{"formula": "cubic BaSe(100)/β-Ba2TiO4(10-1)", "xc": "ML-r2SCAN+rVV10", "remark": "this method failed a lab check", "work of separation W_sep [J/m2]": 0.67}
{"formula": "cubic CaS(100)/tetragonal SnO2(100)", "xc": "ML-r2SCAN+rVV10", "remark": "this method failed a lab check", "work of separation W_sep [J/m2]": 0.60}
{"formula": "α-W(100)/cubic ZrO2(110), fit 2", "xc": "ML-r2SCAN+rVV10", "remark": "this method failed a lab check", "work of separation W_sep [J/m2]": 2.58}
{"formula": "cubic ScS(100)/hexagonal Sc5Si3(10-10)", "xc": "ML-r2SCAN+rVV10", "remark": "this method failed a lab check", "work of separation W_sep [J/m2]": 1.66}
{"formula": "hexagonal Sr(10-10)/cubic ZrTe2(111)", "xc": "ML-r2SCAN+rVV10", "remark": "this method failed a lab check", "work of separation W_sep [J/m2]": 1.48}
{"formula": "monoclinic Lu2SiO5(10-1)/cubic BaF2(110)", "xc": "ML-r2SCAN+rVV10", "remark": "this method failed a lab check", "work of separation W_sep [J/m2]": 0.97}
{"formula": "P3121 GaPO4(0001) on Fm-3m Rb2TeCl6(111)", "xc": "ML-r2SCAN+rVV10", "remark": "this method failed a lab check", "work of separation W_sep [J/m2]": 0.65}
{"formula": "trigonal Ti2O(0001)/oP10-CrB4(001)", "xc": "ML-r2SCAN+rVV10", "remark": "this method failed a lab check", "work of separation W_sep [J/m2]": 5.47}